Calculated results with some random noise added

4H-SiC [P6₃mc, #186], B-Be pair (B_Si–Be_Si)
functional: approximate HSE
E_bind (positive if bound) for B_Si⁻ + Be_Si²⁻ -> (B_Si–Be_Si)³⁻: -1.11 eV

ZnSe [F4̄3m, #216], La interstitial migration, zinc-blende, +3 charge state
functional: approximate r²SCAN
3D migration barrier: 0.28 eV

Ge [Fd3̄m, #227], Si–vacancy pair moving on the Ge sublattice, diamond-cubic, -2 charge state, unpaired electrons: 2
functional: approximate r²SCAN
remark: The lowest form has the vacancy as far from the guest as the definition allows, so they may repel, and be kept together only by the definition; At the lowest form or the saddle a carrier is only weakly bound, and spreads over much of the supercell; If the spin changes on the way, to 0 unpaired electrons, the barrier in r2SCAN could be as low as 0.39 eV; If the spin changes on the way, to 0 unpaired electrons, the barrier in HSE06 could be as low as 0.41 eV
3D migration barrier: 0.73 eV

monoclinic Ga₂O₃, F-vacancy pair (F_O–V_Ga)
functional: approximate HSE
remark: v_Ga can rearrange into a lower defect
E_bind (positive if bound) for F_O⁺ + V_Ga³⁻ -> (F_O–V_Ga)²⁻: 2.05 eV

monoclinic HfO₂ [P2₁/c, #14], Ca-H pair (Ca_Hf–Hᵢ)
functional: approximate HSE
E_bind (positive if bound) for E_F at midgap: 0.83 eV

2H-WSe₂ [P6₃/mmc, #194], Mo-vacancy pair (Mo_W–V_Se)
functional: approximate HSE
E_bind (positive if bound) for E_F at midgap: 0.05 eV

ZrHfO₄ [Pc, #7], W-vacancy pair (W_Hf–V_O), compositionally ordered alloy
functional: approximate HSE
E_bind (positive if bound) for W_Hf²⁺ + V_O²⁺ -> (W_Hf–V_O)⁴⁺: 0.24 eV

HfSiO₄ [I4₁/amd, #141], N-vacancy pair (N_O–V_O)
functional: approximate HSE
remark: the host may rearrange around N_O–v_O(+7); N_O–v_O(+7) may not be converged; the host may rearrange around N_O–v_O(+6); N_O–v_O(+6) may not be converged
(6+/7+) level relative to the valence band maximum: 0.43 eV

Y₂O₃ [Ia3̄, #206], Au interstitial migration, bixbyite, +1 charge state
functional: approximate r²SCAN
3D migration barrier: 0.41 eV

sapphire (Al₂O₃), Hf-Zn pair (Hf_Al–Zn_Al)
functional: approximate HSE
E_bind (positive if bound) for Hf_Al⁰ + Zn_Al⁻ -> (Hf_Al–Zn_Al)⁻: 0.46 eV

rhombohedral perovskite AlLaO₃, Mg-vacancy pair (Mg_Al–V_La)
functional: approximate HSE
E_bind (positive if bound) for Mg_Al⁻ + V_La²⁻ -> (Mg_Al–V_La)³⁻: -0.16 eV

alpha-quartz SiO2 [P3221], Hf on Si's site next to P on Si's site
functional: approximate HSE
E_bind (positive if bound) for Hf_Si⁰ + P_Si⁺ -> (Hf_Si–P_Si)⁺: 0.6 eV

Sc₂O₃ [Ia3̄, #206], K interstitial migration, bixbyite, +1 charge state
functional: approximate HSE
3D migration barrier: 1.98 eV

monoclinic ZrO₂ [P2₁/c, #14], Ta-vacancy pair (Ta_Zr–V_O)
functional: approximate HSE
E_bind (positive if bound) for Ta_Zr⁰ + V_O⁻ + 2 e⁻ -> (Ta_Zr–V_O)³⁻: 0.41 eV

rutile SnO₂ [P4₂/mnm, #136], Nb-Sb pair (Nb_Sn–Sb_Sn)
functional: approximate HSE
E_bind (positive if bound) for Nb_Sn⁺ + Sb_Sn⁺ + e⁻ -> (Nb_Sn–Sb_Sn)⁺: -0.74 eV

Ir [Fm3̄m, #225], Re–vacancy pair moving on the Ir sublattice, fcc
functional: approximate r²SCAN
3D migration barrier: 3.12 eV

wurtzite GaN, Li-Li pair (Li_Ga–Li_Ga)
functional: approximate HSE
E_bind (positive if bound) for Li_Ga²⁻ + Li_Ga⁻ -> (Li_Ga–Li_Ga)³⁻: -0.15 eV

BN [F-43m], interstitial H
functional: approximate HSE
(0/+) level relative to the valence band maximum: 3.7 eV

InGaZnO4 [P2/m], Mg on Zn's site next to N on O's site, an ordered alloy
functional: approximate HSE
remark: Mg_Zn–N_O(+4) has rearranged away from the named sites; Mg_Zn–N_O(+4) may not be converged
(0/4+) level relative to the valence band maximum: 1.13 eV

periclase (MgO), Sc-vacancy pair (Sc_Mg–V_Mg)
functional: approximate HSE
(+/2+) level's depth below the conduction band minimum: 6.71 eV